# Properties predicted by machine learning for real and hypothetical materials (not calculations)

When IrSn on O-terminated diamond(111) is calculated with ML-DFT (r2SCAN), the interface energy is -1.89 J/m².
We ran ML-DFT (r2SCAN) on MoN on an O-terminated diamond(100) substrate and found that its interface energy is -5.25 J/m².
When Ca5Ge3 on an AlP(001) substrate is calculated with ML-DFT (r2SCAN), the interface energy is -0.10 J/m².
We ran ML-DFT (r2SCAN) on Y2C on an InGaAs2(001) substrate and found that its interface energy is -2.07 J/m².
We ran ML-DFT (r2SCAN) on ZrGe2 on an InAlAs2(110) substrate and found that its interface energy is 0.58 J/m².
When CuAl on InAlP2(001) is calculated with ML-DFT (r2SCAN), the interface energy is 0.89 J/m².
We ran ML-DFT (r2SCAN) on Hf on Ge(111) and found that its interface energy is -1.01 J/m².
When ZrH on a Ge(110) substrate is calculated with ML-DFT (r2SCAN), the interface energy is -0.32 J/m².
When Ir on Cd2SeTe(001) is calculated with ML-DFT (r2SCAN), the interface energy is 1.48 J/m².
When Nb6C5 on an α-Ga2O3(0001) substrate is calculated with ML-DFT (r2SCAN), the interface energy is -0.34 J/m².
When IrSi on a β-Ga2O3(-201) substrate is calculated with ML-DFT (r2SCAN), the interface energy is 0.62 J/m².
When Zr2Si on a CdS(000-1) substrate is calculated with ML-DFT (r2SCAN), the interface energy is -0.78 J/m².
When Ni on a ZnO(0001) substrate is calculated with ML-DFT (r2SCAN), the interface energy is 1.91 J/m².
We ran ML-DFT (r2SCAN) on Zr2Cu on a ZnTe(110) substrate and found that its interface energy is 0.02 J/m².
When TaPd2 on a 4H-SiC(0001) substrate is calculated with ML-DFT (r2SCAN), the interface energy is 1.54 J/m².
We ran ML-DFT (r2SCAN) on ScAg on Ga2AsSb(110) and found that its interface energy is -0.86 J/m².
When VRh3 on GaSb(001) is calculated with ML-DFT (r2SCAN), the interface energy is 0.32 J/m².
We ran ML-DFT (r2SCAN) on PdSn4 on GaP(110) and found that its interface energy is 0.74 J/m².
We ran ML-DFT (r2SCAN) on PtIn2 on a Ga2AsSb(001) substrate and found that its interface energy is 0.78 J/m².
When TiPt8 on a Si(111) substrate, with interfacial B is calculated with ML-DFT (r2SCAN), the interface energy is -1.16 J/m².
We ran ML-DFT (r2SCAN) on Be4B on Ge(111) and found that its interface energy is 1.25 J/m².
We ran ML-DFT (r2SCAN) on La3Sn7 on H-terminated diamond(111) and found that its interface energy is -0.43 J/m².
When YGa on CdZnTe2(001) is calculated with ML-DFT (r2SCAN), the interface energy is -0.70 J/m².
We ran ML-DFT (r2SCAN) on Re2P on CdSe(0001) and found that its interface energy is 1.47 J/m².